* monoclinic Ni3Nb21Ti4Ta20 in Pm, no. 6: ML-r2SCAN real part of the dielectric constant at a wavelength of 633 nm -6.5
* tetragonal AuLa2As3Ge4 in P-4m2, no. 115: ML-r2SCAN real part of the dielectric constant at a wavelength of 633 nm 0.6
* tetragonal Ir6RhFe5 in P4/mmm, no. 123: ML-r2SCAN real part of the dielectric constant at a wavelength of 633 nm -9.9
* Bi2Zn8Al in P4/mmm: ML-r2SCAN real part of the dielectric constant at a wavelength of 633 nm -26.3
* cubic CuRhNiSb in F-43m, no. 216: ML-r2SCAN real part of the dielectric constant at a wavelength of 633 nm -0.8
* tetragonal IrAg4Ti5 in P4/mmm, no. 123: ML-r2SCAN real part of the dielectric constant at a wavelength of 633 nm -2.9
* tetragonal GaSi2Ni2OsRu8 in I-4m2, no. 119: ML-r2SCAN real part of the dielectric constant at a wavelength of 633 nm -9.1
* orthorhombic TiSc2Si3 in Cmcm, no. 63: ML-r2SCAN real part of the dielectric constant at a wavelength of 633 nm 4.2
* cubic PtAgSiGa in F-43m, no. 216: ML-r2SCAN real part of the dielectric constant at a wavelength of 633 nm -3.6
* BaZnIn3 in I4mm: ML-r2SCAN real part of the dielectric constant at a wavelength of 633 nm -3.1
* Sr2Y4Si6Ir3Pd3 in Cm: ML-r2SCAN real part of the dielectric constant at a wavelength of 633 nm 1.8
* tetragonal ZnPd6Ba2S in I4mm, no. 107: ML-r2SCAN real part of the dielectric constant at a wavelength of 633 nm 3.3
* orthorhombic RuLa3Ba in Pmmm, no. 47: ML-r2SCAN real part of the dielectric constant at a wavelength of 633 nm -1.0
* monoclinic La5Te6 in C2/m, no. 12: ML-r2SCAN+rVV10 real part of the dielectric constant at a wavelength of 633 nm 5.0
* tetragonal Zn8Fe4Sr in I4/mmm, no. 139: ML-r2SCAN real part of the dielectric constant at a wavelength of 633 nm -1.8
* tetragonal SnPd14Sb in P4/mmm, no. 123: ML-r2SCAN real part of the dielectric constant at a wavelength of 633 nm -10.7
* CaZnP2 in Pnma: ML-r2SCAN real part of the dielectric constant at a wavelength of 633 nm 10.4
* monoclinic CaAs2Ge2 in P2_1/m, no. 11: ML-r2SCAN real part of the dielectric constant at a wavelength of 633 nm 17.0
* tetragonal Ca2SbGe2 in I4_1/amd, no. 141: ML-r2SCAN real part of the dielectric constant at a wavelength of 633 nm 2.2
* monoclinic IrPdLa4Se2 in P2/m, no. 10: ML-r2SCAN+rVV10 real part of the dielectric constant at a wavelength of 633 nm 5.0
* InSi2Sb in P3: ML-r2SCAN+rVV10 real part of the dielectric constant at a wavelength of 633 nm 17.5
* tetragonal GaCa2Ge2 in P4/mbm, no. 127: ML-r2SCAN real part of the dielectric constant at a wavelength of 633 nm 0.4
* hexagonal InAgMg3Ba in P-6m2, no. 187: ML-r2SCAN real part of the dielectric constant at a wavelength of 633 nm -9.1
* monoclinic Pb2Pd3Nb6Mg2 in C2/c, no. 15: ML-r2SCAN real part of the dielectric constant at a wavelength of 633 nm -0.4
* triclinic Sn2In9V10Mn2Ca in P-1, no. 2: ML-r2SCAN real part of the dielectric constant at a wavelength of 633 nm 4.4
* Ba12MgCu6 in Im-3: ML-r2SCAN real part of the dielectric constant at a wavelength of 633 nm -4.9
* orthorhombic AuPtCa6 in Amm2, no. 38: ML-r2SCAN real part of the dielectric constant at a wavelength of 633 nm -9.5
* orthorhombic IrSrP3 in Cmcm, no. 63: ML-r2SCAN+rVV10 real part of the dielectric constant at a wavelength of 633 nm 5.7
* ScZnAgGe in Pmmm: ML-r2SCAN real part of the dielectric constant at a wavelength of 633 nm -1.4
* orthorhombic AgAl3Y24Ge20 in Amm2, no. 38: ML-r2SCAN real part of the dielectric constant at a wavelength of 633 nm 6.5
* tetragonal Sn3Ni6InLa21Ge2 in P-4m2, no. 115: ML-r2SCAN real part of the dielectric constant at a wavelength of 633 nm -1.9
* TaNbGaC in P63mc: ML-r2SCAN real part of the dielectric constant at a wavelength of 633 nm 6.9